Neural-network predictions (not simulated directly)

At the ML-r2SCAN+rVV10 and r2SCAN level, monoclinic Sc2Te3 in Cc shows a size of hydrostatic d of 3.87 pC/N.

At the ML-DFT (r2SCAN) level, tetragonal PtMo6V2Ta9 in P4/mmm shows a lead of parallel spins over the best other order of -8 meV per magnetic atom.